ML estimates (not simulated directly).

1L-WSSe (Se side down) in contact with PdTe₂ by ML-r2SCAN+rVV10 => rigid work of separation 0.29 J/m²
Mg₂ThO₄ (P4/nmm) by ML-r2SCAN+U => hole effective mass m_p* 1.79 m_e